Learned estimates of DFT results for real and hypothetical materials (not first-principles results).

When Sr2IrIn8 in P4/mmm is calculated with ML-r²SCAN, the plasma frequency ω_p is 4.44 eV.
When SrIr2Ga2 in P4/nmm is calculated with ML-r²SCAN, the plasma frequency ω_p is 3.67 eV.
When Zr3MnIr2 in Cmmm is calculated with ML-r²SCAN, the plasma frequency ω_p is 4.13 eV.
When Fe14ZnSb in Cmmm is calculated with ML-r²SCAN, the plasma frequency ω_p is 4.32 eV.